Estimates for ideal, clean interfaces

Q: What does ML-r2SCAN+rVV10 give for I4$_1$/a BaMoO$_4$ (112) covered by Pnma Ca$_2$Si (001)?
A: The work of separation is 1.1 J/m².

Task: estimate the ML-r2SCAN+rVV10 result for P63/mmc Ru(0001) on Cmcm FeAl6(001).
Answer: work of separation 4.6 J/m²

Task: estimate the ML-r2SCAN+rVV10 result for the PtCoO$_2$ (11$\bar{2}$0) (delafossite structure)–Os (0001) interface (remark: this method has passed no lab check, and failed one on pairs that react).
Answer: work of separation 3.04 J/m²

Q: What does ML-r2SCAN+rVV10 give for F$\bar{4}$3m AlP (111)A covered by Imm2 Cu$_2$SnTe$_3$ (101) (remark: this method failed a lab check: work of separation)?
A: The work of separation is 1.18 J/m².

Q: What does ML-r2SCAN+rVV10 give for the CaF$_2$ (111) (fluorite structure)–La (111) interface (remark: this method failed a lab check: a work of adhesion's change between two substrates)?
A: The work of separation is 0.58 J/m².

Task: estimate the ML-r2SCAN+rVV10 result for P6/mmm ScB$_2$ (0001) covered by Fm$\bar{3}$m ScSe (100).
Answer: work of separation 3.32 J/m²

Task: estimate the ML-r2SCAN+rVV10 result for P6$_3$/mmc NbSe$_2$ (0001) covered by Fd$\bar{3}$m Pd$_{13}$Te$_3$ (111).
Answer: work of separation 1.5 J/m²

Task: estimate the ML-r2SCAN+rVV10 result for Fd$\bar{3}$m SrPd$_2$ (111) covered by P4/mbm Hf$_3$Ge$_2$ (110).
Answer: work of separation 2.8 J/m²

Q: What does ML-r2SCAN+rVV10 give for C2/c MgGeO$_3$ (110) covered by Cmcm CaTi$_2$O$_4$ (021) (remark: this method failed a lab check: work of separation)?
A: The work of separation is 1.95 J/m².

Q: What does ML-r2SCAN+rVV10 give for P6422 TaSi2(10-10) on Fm-3m NiSi2(110)?
A: The work of separation is 2.71 J/m².

Task: estimate the ML-r2SCAN+rVV10 result for P4/nmm LaCuOS (001) covered by R$\bar{3}$m PtCoO$_2$ (0001) (remark: this method failed a lab check: work of separation).
Answer: work of separation 2.57 J/m²

Task: estimate the ML-r2SCAN+rVV10 result for Pnnm PtO2(100) on Fm-3m BaSe(100).
Answer: work of separation 1.42 J/m²

Task: estimate the ML-r2SCAN+rVV10 result for I$\bar{4}$2d AgInSe$_2$ (101) covered by Cmcm TaB (111) (remark: this method failed a lab check: work of separation).
Answer: work of separation 1.91 J/m²

Q: What does ML-r2SCAN+rVV10 give for P-3m1 PtTe2(0001) on F-43m SiC(111)B (remark: this method failed a lab check: work of separation)?
A: The work of separation is 0.86 J/m².

Q: What does ML-r2SCAN+rVV10 give for P6$_3$/mmc WB$_2$ (0001) covered by Fm$\bar{3}$m LaH$_2$ (111)?
A: The work of separation is 2.82 J/m².

Task: estimate the ML-r2SCAN+rVV10 result for P6$_3$/mcm Zr$_5$Si$_3$ (10$\bar{1}$0) covered by Pmmn CuTe (001).
Answer: work of separation 2.14 J/m²